Predictions of a model fitted to DFT (not calculations).

With ML-r²SCAN+U, we obtain for CaAc$_3$Mn$_4$O$_{12}$ in Amm2 a shear modulus μ of 84 GPa.
With ML-DFT (r2SCAN), we obtain for La$_{12}$Co$_5$Ge in Immm a shear modulus μ of 13.7 GPa.
Calculations on NaCdBS$_3$ in Cc with ML-r²SCAN+rVV10 yield a shear modulus μ of 12.0 GPa.
Calculations on Ni$_2$MgSb in P6$_3$/mmc with ML-DFT-PBEsol yield a shear modulus μ of 59 GPa.
Calculations on Rb$_2$Zn$_3$F$_8$ in P6$_3$/mmc with ML-DFT (r2SCAN) yield a shear modulus μ of 22.0 GPa.
Calculations on Ba$_6$Mn$_3$Mo$_3$C$_{10}$ in P4$_2$/nmc with ML-DFT (r2SCAN) yield a shear modulus μ of 33.9 GPa.
With ML-r²SCAN+rVV10, we obtain for K$_{12}$(PO$_5$)(PO$_4$)$_3$ in P1 a shear modulus μ of 18.1 GPa.
With ML-DFT (r2SCAN), we obtain for Ba$_2$Pd$_4$SnSb$_3$ in P$\bar{4}$m2 a shear modulus μ of 26.2 GPa.